Estimated by a model fitted to DFT

film of Ac(100) on Ir2Si(100)
functional: ML-estimated r2SCAN+rVV10
work of separation: 4.36 J/m²

film of Mo5Si3(100) on Mg2Sn(110)
functional: ML-estimated r2SCAN+rVV10
remark: this method failed a lab check: work of separation
work of separation: 2.24 J/m²

film of YbSi2(10-11) on GeSe(001)
functional: ML-estimated r2SCAN+rVV10
remark: this method failed a lab check: work of separation
work of separation: 0.63 J/m²

F-43m InP(110) on P21/m HfSe3(10-1)
functional: ML-estimated r2SCAN+rVV10
work of separation: 0.53 J/m²